Estimates, from a fitted model

Columns: ML-estimated band gap [eV]; ML-estimated Hill shear modulus [gigapascals]
AsO4Sc, 5.6, 75
Zn0.912Sr0.048P3S6, 2.7, 10.6
BiNaP2S6, 2.0, 13.4
As2Ba3S7, 2.4, 16.1
Sc1.7La0.3SeO2, 2.6, 58
Na0.078Li0.702CoO2, 1.4, 67
Ba2Y0.96Ga0.04InSe5, 2.3, 22.0
As4Eu3O9, 2.1, 26.9
monoclinic Tc0.8Re0.2O2 (P2_1/c), 0.41, 101
orthorhombic ZnAgP0.85Ta0.15S4 (Pna2_1), 2.5, 19.6
Ag2TeO4 (Fddd), 2.1, 17.2
Ca3Sn0.95Ge0.05O, 0.72, 46.1
Te0.71Se0.29, 0.70, 14.8
Cd0.1Zn0.9SnSb2, 0.34, 23.5
ClS4Sc3, 2.5, 31.5
Ti0.6Si0.4O2, 3.6, 76